Surrogate-model predictions

formula, space group, case, functional, remark, result
alpha-BeO, -, Liᵢ–Cd_Be center, ML-estimated HSE06 hybrid DFT, shallow levels aren't counted, (+/-) charge transition level above the VBM 7.16 eV
α-quartz SiO₂, -, Cuᵢ–Vac_O center, ML-HSE06 hybrid DFT, -, "binding energy of the complex for p-type limit, E_F = E_v (positive means attraction) -2.41 eV"
InGaZnO4, No. 10, "Nb at the Ga position paired with B at the Zn position, modeled as an ordered alloy", estimated HSE06 hybrid DFT, -, "binding energy of the complex for n-type limit, E_F = E_c (positive means attraction) -0.27 eV"
zinc-blende BN, -, "Pd hopping between interstitial positions, neutral", surrogate r2SCAN meta-GGA, -, migration barrier 1.49 eV